Properties predicted by machine learning for known or invented materials (not first-principles results)

compound, space group, system, theory, remark, result
HoRh2Ge2, I4/mmm, -, ML-r²SCAN, -, bare plasma frequency ω_pl 4.13 eV
Li7NbO6, P1, "(111) surface, from the bulk band edges", ML-HSE, -, ionisation energy 5.66 eV
K(110)/NiGe(111), -, -, ML-r²SCAN+rVV10, this method failed a lab check, interfacial work of separation 1.22 J/m2
Ti2CAs, I4/mmm, -, ML-r²SCAN, without LO-TO splitting, maximum zone-center phonon frequency (no LO-TO splitting) 613 1/cm
CH4LiO3P, Cm, at a temperature of 300 K, ML-r²SCAN+rVV10, -, κ_L (isotopically pure) 3.13 W/m·K
melt-quenched amorphous FeBP (atomic ratio Fe:B:P = 57:24:19), -, -, ML-r²SCAN, a learned potential made the glass; the modulus is about 15% above a fully relaxed glass's, modulus of elasticity 180 GPa
Ca2Nb3O8, C2/m, -, ML-PBEsol+U, -, total (electronic + ionic) dielectric constant 18.4
TbPdGa, Pnma, -, ML-r²SCAN, -, ΔE_f -0.96 eV atom⁻¹
Nb(110)/MgF2(101), -, -, ML-r²SCAN+rVV10 with HSE06 band edges, -, Φ_Bn 2.70 eV
β-Al0.5In0.25Ga1.25O3/β-Al1.25Ga0.75O3 on β-Al0.5In0.25Ga1.25O3(−201), -, -, an ML model of a dielectric-dependent hybrid + SOC, this method failed a lab check, conduction band lineup (β-Al1.25Ga0.75O3 measured from β-Al0.5In0.25Ga1.25O3) 0.70 eV
polar orthorhombic ZrO2(110)/tetragonal CuGaS2(110) interface, -, -, ML-r²SCAN+rVV10 with HSE06 band edges, -, valence band lineup (ZrO2 measured from CuGaS2) -2.93 eV
Ba(OH)F, Pnma, point defect V_F, ML-HSE, further charges may be stable, (+/0) level relative to the valence band maximum 5.07 eV
Mg3GeO5, P63mc, -, ML-r²SCAN, -, B_0 121 GPa
Ta2Ti24MoN36, F-43m, -, ML-r²SCAN, -, bare plasma frequency ω_pl 1.71 eV
Mg3PtIn2, P4/mmm, -, ML-r²SCAN, -, B_0 62 GPa
Sc4GeTe4, C2/m, -, "ML-r²SCAN+rVV10, quasi-harmonic to first order", -, mean linear thermal expansion coefficient at 300 K from r2SCAN 12.3 ppm/K
ordered AuAlSe0.5S1.5, C2, -, ML-HSEsol, without LO-TO splitting, maximum zone-center phonon frequency (no LO-TO splitting) 471 1/cm
CsErCdTe3, Cmcm, "Au on Cd's site, in the growth that favours it most", ML-r²SCAN+rVV10 with HSE06 band edges, further charges may be stable, defect formation enthalpy with the Fermi energy at midgap -0.01 eV
InClHF, Pmn21, -, ML-HSE06+D3, -, predicted bandgap 3.53 eV
W2B–α-Ga2O3(0001) interface, -, -, ML-r²SCAN, -, specific interfacial energy 1.53 J/m2
Ga10O14S, C2/m, -, ML-r²SCAN, -, hole effective mass 7.2 mₑ
Li3YCu8, R3m, -, ML-r²SCAN, -, shear modulus G 34.4 GPa
trigonal Sb2Te(0001) on a M-GdNbO4(010) substrate, -, -, ML-r²SCAN+rVV10 with HSE06 band edges, this method failed a lab check; 4f levels left out, Φ_Bn 1.32 eV
LaMg2Ni2, P4/nmm, -, ML-r²SCAN, -, bulk resistivity at room temperature 38.3 μΩ·cm
"crystalline Sc3Hf gate on amorphous ZrO2, with 7 O/nm² at the interface", -, -, ML-r²SCAN, a learned potential made the glass, work of separation W_sep without relaxation 3.92 J/m2
FrUCl6, C2, -, ML-HSE, -, predicted bandgap 3.43 eV
NbVCo2Ge2, Pm, -, ML-QSGW, -, predicted bandgap 1.16 eV
CaF2, P42/mnm, -, ML-r²SCAN, -, total (electronic + ionic) dielectric constant 6.09
melt-quenched amorphous Hf22.9Al6.2Zr5.1La2.2O53.4N10.2, -, -, ML-r²SCAN+rVV10, a learned potential made the glass, formation energy per atom (E_form) -3.31 eV atom⁻¹
ZnSb2O4, P42/mbc, point defect Ag_Sb, ML-r²SCAN with HSE06 band edges, further charges may be stable, (0/-) level relative to the valence band maximum 1.44 eV
amorphous Ge43Sn18S21Te18, -, -, ML-r²SCAN+rVV10, a learned potential made the glass, mass density ρ_m 5.11 g/cc
SiPu7O16, Immm, -, ML-r²SCAN, without LO-TO splitting, maximum zone-center phonon frequency (no LO-TO splitting) 745 1/cm